Estimates, from a fitted model

For each compound: ML-estimated thermal conductivity κ [W m⁻¹ K⁻¹]; ML-estimated linear thermal expansion coefficient [10⁻⁶/K]; ML-estimated Young's modulus [gigapascals]
TiRuAs: 5.6 10 210
tetragonal ZnSnP0.31As1.69 (I-42d): 2.65 7.6 90
Sc9SiAgSe13: 1.31 12 80
ZnBi2Se4: 0.78 14 46
Mg2Ge0.04Si0.96: 5.6 13 110
monoclinic Sc0.6Yb1.4Si2O7 (C2/m): 4.00 4.3 200
GdNiSb: 2.54 13 130
Sc1.07Yb0.93Si2O7: 5.00 4.0 200
Ba4Hf3S10: 1.02 12 90
Rb7Ag5Pt3Se9: 0.59 27 29
Ti3As2O9: 2.14 12 110
TmSbS2O: 1.92 14 80
NaSm(MoO4)2: 2.50 12 80
PrSSb: 11.5 14 90
Al0.9Ga0.1As: 22.4 4.7 100
Ba4Ca9In2Te16: 0.81 16 49